Formula  Symmetry  Functional  Perceptual lightness L*
Sr9Mn3Si9Sn4Ge2  Pm  ML-r²SCAN  72.0
Y24Te12As5S7  R-3m  ML-r2SCAN+rVV10  57.2
Nb2TaZn  I4/mmm  ML-r²SCAN  80.8
Al7CaSrTi5  P-31m  ML-r²SCAN  77.5
GaIr2Sc2  C2/c  ML-r²SCAN  74.0
GaMgRh  P-62m  ML-r²SCAN  80.3
AlCu2Pr  Pnma  ML-r²SCAN  80.3
BaSrMgAg  Amm2  ML-r²SCAN  82.6
InY3  Immm  ML-r²SCAN  77.3
B2Fe5TaY2  P4/mbm  ML-r²SCAN  76.8
As2Ni7Zn  I4/mmm  ML-r²SCAN  81.5
Ga7C  C2/m  ML-r²SCAN  86.3
Al3As5In13N2S3  P2_1/m  ML-r2SCAN+rVV10  70.1
YbAuSb4  Cmcm  ML-r²SCAN  84.0
ILa3Te2  Immm  ML-r2SCAN+rVV10  53.7
La10PdZn3Zr  Fm-3m  ML-r²SCAN  86.0
Ag6AlGa  P4/mmm  ML-r²SCAN  91.5
Al12Ba2Pd7  P4/mcc  ML-r²SCAN  79.4
Zr3MnIr2  P-62m  ML-r²SCAN  77.9
Sc2PtAu  Pmm2  ML-r²SCAN  72.7
GeLa2Ru3  R-3m  ML-r²SCAN  79.7
GdGe2Mn2Sm  P6_3/mmc  ML-r²SCAN  73.0
Fe3Ni3Pd6Ti3VZr4  F-43m  ML-r²SCAN  78.0
Al3Cu8Ga15Mg4  P1  ML-r²SCAN  89.2